Estimates for ideal, clean interfaces

crystal & functional & remark & result \\
\hline
pyrite-type CuS2(100)/orthorhombic CoB(210) & surrogate r2SCAN+rVV10 & - & interface separation energy 1.54 J m⁻² \\
GeO2(101) (rutile type)/Co(0001) interface & surrogate r2SCAN+rVV10 & this method failed a lab check: a work of adhesion's change between two substrates & work of interfacial separation per unit area 1.97 J m⁻² \\
cubic SrO(100)/spinel MgSc2S4(100) & surrogate r2SCAN+rVV10 & - & interface separation energy 0.81 J m⁻² \\
orthorhombic FeB(210)/hexagonal Hf3Al3C5(0001) & surrogate r2SCAN+rVV10 & - & interface separation energy 2.89 J m⁻² \\
rhombohedral NaTmS2(10-14)/cubic BaSnO3(110) & surrogate r2SCAN+rVV10 & - & interface separation energy 0.94 J m⁻² \\
Pm-3m ScPt(110) on I41/amd YSi2(103) & surrogate r2SCAN+rVV10 & - & interface separation energy 2.17 J m⁻² \\
bcc Nb(100)/orthorhombic Ag3PS4(100) & surrogate r2SCAN+rVV10 & this method failed a lab check: work of separation & interface separation energy 3.65 J m⁻² \\
orthorhombic LaRh(010)/cubic Cs2PtCl6(110) & surrogate r2SCAN+rVV10 & this method failed a lab check: work of separation & interface separation energy 1.3 J m⁻² \\
tetragonal TeO2(100)/α-Cr2O3(10-11) & surrogate r2SCAN+rVV10 & - & interface separation energy 0.76 J m⁻² \\
hexagonal Sm(0001)/cubic InAs(110) & surrogate r2SCAN+rVV10 & this method failed a lab check: work of separation & interface separation energy 1.89 J m⁻² \\
I4/mmm Pa(101) on R-3m As(0001) & surrogate r2SCAN+rVV10 & - & interface separation energy 2.63 J m⁻² \\
tetragonal Hf3Ge2(110)/hexagonal NbSe2(0001) & surrogate r2SCAN+rVV10 & - & interface separation energy 1.78 J m⁻² \\
tetragonal ZnGa2S4(100)/cubic SrMnO3(100) & surrogate r2SCAN+rVV10 & - & interface separation energy 0.83 J m⁻² \\
rhombohedral MgB9N(0001)/orthorhombic BaTiO3(010) & surrogate r2SCAN+rVV10 & - & interface separation energy 1.29 J m⁻² \\
cubic YPt3(111)/hexagonal Hf(0001) & surrogate r2SCAN+rVV10 & - & interface separation energy 4.58 J m⁻² \\
Fm-3m Pd(111) on I4/mmm In(101) & surrogate r2SCAN+rVV10 & - & interface separation energy 3.24 J m⁻² \\
fcc Ac(111)/tetragonal Ta3B2(111) & surrogate r2SCAN+rVV10 & - & interface separation energy 3 J m⁻² \\
monoclinic Ni3Sn4(001)/β-Mo2N(001) & surrogate r2SCAN+rVV10 & - & interface separation energy 2.52 J m⁻² \\
trirutile MgSb2O6(001)/cubic BaS(100) & surrogate r2SCAN+rVV10 & - & interface separation energy 1.89 J m⁻² \\
Pmmn TaNi3(001) on C2/c Nb2O5(100) & surrogate r2SCAN+rVV10 & this method failed a lab check: work of separation & interface separation energy 1.58 J m⁻² \\
fcc Au(110)/tetragonal TiH2(101) & surrogate r2SCAN+rVV10 & - & interface separation energy 2.01 J m⁻² \\
orthorhombic AuSn4(001)/fcc Al(110) & surrogate r2SCAN+rVV10 & - & interface separation energy 1.22 J m⁻² \\
C2/m Pt3Si(110) on Fm-3m Pt(111) & surrogate r2SCAN+rVV10 & - & interface separation energy 3.83 J m⁻² \\
A15 Nb3Au(111)/orthorhombic PdGe(111) & surrogate r2SCAN+rVV10 & - & interface separation energy 3.51 J m⁻² \\